# Properties predicted by machine learning (not calculations)

Calculations on the (100) facet of Ti$_{6}$C$_{3}$O$_{2}$ [C2/m, #12] with ML-r²SCAN yield a vacuum work function of 4.08 eV.

Calculations on Zn0.5Mg0.5S0.125Se0.875/Zn0.125Mg0.875S on GaAs(001) with ML-HSE06+SOC (remark: this method failed a lab check) yield a conduction band offset ΔE$_{c}$ (positive if lower in Zn$_{0.5}$Mg$_{0.5}$S$_{0.125}$Se$_{0.875}$) of 0.29 eV.

With ML-r²SCAN, we obtain for V$_{\mathrm{Zn}}$[0] in Tb$_{5}$Zn$_{19}$P$_{12}$ (terbium zinc phosphide) [P$\bar{6}$2m, #189] (under zinc-rich conditions) an energy of formation of -0.53 eV.

With ML-r²SCAN, we obtain for amorphous W$_{0.66}$Zr$_{0.19}$Sc$_{0.15}$ (remark: a learned potential made the glass) a density of 13.07 g/cm^3.

Calculations on the (01$\bar{1}$) facet of AgZn$_{3}$AlMg$_{2}$CaS$_{8}$ [P$\bar{1}$, #2] (from the bulk band edges) with ML-HSE yield a VBM depth below vacuum of 6.36 eV.

Calculations on F$\bar{4}$3m LiAlSi (110) on top of Cmcm BaZnOS (110) with ML-r²SCAN+rVV10 with HSE06 band edges yield a valence band offset ΔE$_{v}$ (positive if lower in BaZnOS) of 1.77 eV.

Calculations on the Fm$\bar{3}$m Co$_{2}$FeAl (110)/P2/c YTaO$_{4}$ (001) interface with ML-r²SCAN+rVV10 with HSE06 band edges (remark: this method failed a lab check) yield an electron injection barrier of 1.45 eV.

With ML-r²SCAN, we obtain for Sr$_{3}$YbRhO$_{6}$ (strontium ytterbium rhodium oxide) [R$\bar{3}$c, #167] (T = 300 K) a monoisotopic lattice thermal conductivity of 5.4 W/(m·K).